Task: estimate the ML-r²SCAN+rVV10 result for Ta(110) on LaInO3(100) (orthorhombic perovskite structure) (remark: this method failed a lab check).
Answer: interfacial work of separation 3.28 J/m2

Task: estimate the ML model of a dielectric-dependent hybrid with spin–orbit coupling result for the interface of β-Al0.25In0.25Ga1.5O3 with β-(Al0.375Ga0.625)2O3 (substrate: β-Al1.25In0.25Ga0.5O3(001)) (remark: this method failed a lab check).
Answer: VBO (β-Al0.25In0.25Ga1.5O3 − β-Al0.75Ga1.25O3) 0.09 eV

Q: What does ML-r²SCAN+D3 give for amorphous Ge33Si7Se60 (remark: a learned potential made the glass)?
A: The formation energy per atom is -0.22 eV/atom.

Task: estimate the ML-HSE06 result for AgVTeO5 (P21/c).
Answer: predicted electronic band gap 3.68 eV

Q: What does ML-r²SCAN+rVV10 give for NiCoSnS4 (P3m1)?
A: The predicted electronic band gap is 0.00 eV.

Task: estimate the ML-r²SCAN+rVV10 result for SnCuP2Se6 (R-3) (remark: without LO-TO splitting).
Answer: highest optical phonon frequency at Γ 466 cm⁻¹

Q: What does ML-r2SCAN give for a neutral antimony vacancy (VSb) in GdSb2 (Cmce) (Sb-rich)?
A: The formation enthalpy is 1.07 eV.

Q: What does ML-r²SCAN+D4 give for RaGa4H2 (P3m1)?
A: The incompressibility is 45.2 GPa.

Task: estimate the ML-r²SCAN with HSE06 band edges result for the NbIr–Si(111) interface (remark: this method failed a lab check).
Answer: E_c − E_F at the interface 0.52 eV

Q: What does ML-r²SCAN+rVV10 give for amorphous Ta64Si36 oxynitride with 23% N (remark: a learned potential made the glass)?
A: The mass per unit volume is 6.36 g cm⁻³.

Q: What does ML-r²SCAN+rVV10 give for a Cu2ZnSiS4(100) slab (P2_1/m)?
A: The ionization potential is 5.13 eV.

Q: What does ML-r2SCAN give for Gd and In on each other's sites in GdIn31O48 (R-3) (charge: 0)?
A: The close anti-site pair energy is 0.31 eV.